amorphous AlNbO4 on SiGe / ML-r²SCAN with hybrid band edges (remark: a learned potential made the glass; this method failed a lab check) / electron barrier: 0.85 eV
VNb₂P₃O₁₅ (space group Pnma, #62) / ML-HSE06 hybrid DFT / estimated band gap: 3.15 eV
AlHfVO6 (space group Pnc2) / ML-r²SCAN+U (remark: without LO-TO splitting) / highest zone-center phonon: 854 cm⁻¹
Ba2SrWO6 (space group R-3), Li on Sr's site, in the growth that favours it most / ML-r²SCAN with HSE06 band edges (remark: further charges may be stable) / formation energy with Fermi level in mid gap: 0.05 eV